Machine-learning estimates, not calculations

ML-HSE06 predicts that an extra K atom between lattice sites immediately neighbouring the B_Hf substitutional defect in polar orthorhombic HfO2 has a pair binding energy for a Fermi level at the host's own trapped hole's level of 0.87 eV. ML-HSE06 predicts that the nearest-neighbour pair of B on the C sublattice and Zn on the C sublattice in diamond (C) has a fixed-charge binding energy (q = -3) of -3.69 eV. ML-estimated HSE06 predicts that the Se_P-W_Ga complex in zinc-blende GaP (space group F-43m) has an equilibrium binding energy at mid-gap of 0 eV. ML-predicted HSE06 predicts that a complex of a Mg atom occupying an In site and Si at a P site in zinc-blende InP has a binding energy (positive if they attract) (Mg_In(-1) + Si_P(-1) + h⁺ → Mg_In–Si_P(-1)) of -0.04 eV. ML-predicted HSE06 predicts that an interstitial N atom and one Se atom in place of a host O atom on neighbouring sites in MgO (space group Fm-3m) has a complex binding energy for total charge -1 of -0.04 eV. ML-HSE06 gives Li on Ga's site next to Sc on In's site in crystalline InGaZnO4, with Ga and Zn ordered in rows a binding energy (positive if they attract) (Fermi level at the valence band's top) of 0.12 eV. ML-estimated HSE06 gives the Sc-on-Al substitution immediately neighbouring Fe at a site normally held by Al in wurtzite AlN (space group P63mc) a charge-neutral pair binding energy of 0.05 eV. ML-estimated HSE06 gives Na occupying one Sn site paired with Cu occupying one Sn site at nearest-neighbour distance in romarchite (SnO) a neutral binding energy of 0.59 eV. surrogate HSE06 predicts that Bi on the C site next to a Cl atom occupying a C site in β-SiC has a binding energy for Bi_C(+1) + Cl_C(+2) → Bi_C–Cl_C(+3) of -0.59 eV. ML-predicted HSE06 predicts that Sc on the Al site next to a H interstitial in zinc-blende AlAs has a binding energy (positive if they attract) (Sc_Al(0) + H_i(-1) → Sc_Al–H_i(-1)) of 0.28 eV. ML-predicted HSE06 predicts that I at a site normally held by O in the first coordination shell of Si on the Al sublattice in theta-Al2O3 has a neutral complex dissociation energy of 2.17 eV. estimated HSE06 predicts that the Li_i defect immediately neighbouring Sn at a site normally held by Zr in monoclinic ZrO2 has a binding energy (positive if they attract) (Sn_Zr(0) + Li_i(+1) → Sn_Zr–Li_i(+1)) of 0.22 eV. estimated HSE06 predicts that an Ag_Si substitution paired with a C_O substitution in quartz (SiO2) (space group P3221) has a binding energy (attraction positive) for Ag_Si(-1) + C_O(+2) → Ag_Si–C_O(+1) of 7.93 eV. surrogate HSE06 predicts that a complex of C on the Si site and interstitial Co in Si-I has an association energy for C_Si(0) + Co_i(+1) → C_Si–Co_i(+1) of -0.11 eV. estimated HSE06 gives substitutional Mn on the Hf site and Y at a site normally held by Zr side by side in HfZrO4 (space group Pc) (an ordered alloy) a binding energy (positive if they attract) (Mn_Hf(+1) + Y_Zr(0) → Mn_Hf–Y_Zr(+1)) of 0.5 eV. ML-estimated HSE06 predicts that a complex of substitutional Ti on the In site and Cd at a site normally held by In at nearest-neighbour separation in bixbyite In2O3 (space group Ia-3) has an energy released by the reaction Cd_In(0) + Ti_In(+1) → Cd_In–Ti_In(+1) of 0.29 eV. estimated HSE06 gives the Ti-on-Ga substitution adjacent to Ca occupying one Ga site in wurtzite GaN a binding energy of the 0 complex of 0.73 eV. ML-HSE06 gives a nearest-neighbor pair of substitutional Si on the N sublattice and a Cd atom occupying a Si site in β-Si3N4 a binding energy (positive if they attract) (Cd_Si(-2) + Si_N(-1) → Cd_Si–Si_N(-3)) of -0.61 eV. estimated HSE06 predicts that a complex of substitutional Al on the Ge sublattice and a Cl atom at an interstitial site in germanium has a binding energy for all-neutral constituents of 1.53 eV. ML-HSE06 gives the I_Si-Pt_Si pair in zinc-blende SiGe (an ordered alloy) a fixed-charge binding energy for I_Si(0) + Pt_Si(-1) → I_Si–Pt_Si(-1) of 0.67 eV. ML-predicted HSE06 gives Sc on the Ga sublattice immediately neighbouring a single Lu atom replacing Ga in zinc-blende GaAs a binding energy of the pair in charge state 0 of -0.02 eV. ML-estimated HSE06 predicts that Sn substituting for Ga with the Sc_Ga substitutional defect as its nearest neighbour in zinc-blende GaSb has a fixed-charge binding energy for Sc_Ga(0) + Sn_Ga(+1) → Sc_Ga–Sn_Ga(+1) of 0 eV. ML-predicted HSE06 gives C on O's site next to Na on Ti's site in rutile TiO2 (space group P42/mnm) a stabilization energy of the pair in C_O(+4) + Na_Ti(-3) → C_O–Na_Ti(+1) of 1.12 eV. estimated HSE06 predicts that a single N interstitial adjacent to one P atom in place of a host S atom in 2H-MoS2 (space group P63/mmc) has a binding energy (positive if they attract) (P_S(-1) + N_i(+1) → P_S–N_i(0)) of 1.36 eV. surrogate HSE06 predicts that a complex of As on the Sr site and Sc replacing a Ti atom in tetragonal SrTiO3 has a binding energy (positive if they attract) (As_Sr(+1) + Sc_Ti(-1) → As_Sr–Sc_Ti(0)) of 0.13 eV. estimated HSE06 predicts that a complex of a single N atom replacing Te and the Zn-on-Cd substitution at nearest-neighbour separation in zinc-blende CdTe has an association energy for N_Te(-1) + Zn_Cd(0) → N_Te–Zn_Cd(-1) of -0.1 eV.